| crystal | theory | interface energy [J/m²] |
|---|---|---|
| Hf/c-BN(001) | ML-DFT (r2SCAN) | 1.3 |